compound, space group, functional, modulus of rigidity (G) [GPa]
LaGa2Bi2, "R-3m, no. 166", ML-r²SCAN+rVV10, 18
Cs6Sn2P14Pb4O45, "Pnc2, no. 30", ML-r2SCAN meta-GGA, 17
Gd2GeB2O8, "Pbcn, no. 60", ML-r2SCAN meta-GGA, 80
Ba2NiRhO6, Fm-3m, ML-r²SCAN+U, 72
Sc2Pt4InSi, "Amm2, no. 38", ML-r2SCAN meta-GGA, 58
Li4Al3NbO8, P3m1, ML-r2SCAN meta-GGA, 105
Ba3Mn3Ga4FeNi4, I-43m, ML-r2SCAN meta-GGA, 31
Al4O3N2, C2/c, ML-r²SCAN+rVV10, 123
ZnGa5Pd2Pt4, I4/mmm, ML-r2SCAN meta-GGA, 38
Hf3Mn2Co7, "R-3m, no. 166", ML-r2SCAN meta-GGA, 70
NaCdBiP6, "I212121, no. 24", ML-r2SCAN meta-GGA, 18
FeTi6GeO16, P21/c, ML-r²SCAN+U, 109
Cs8Cr3Cd2Se3Cl12F3, "P21, no. 4", ML-r²SCAN+rVV10, 10
silicon arsenide, "C2/m, no. 12", ML-r²SCAN+D4, 21
ZnBeAsF, P4/nmm, ML-r2SCAN meta-GGA, 31
FeRhIrGe, "I-4m2, no. 119", ML-r2SCAN meta-GGA, 77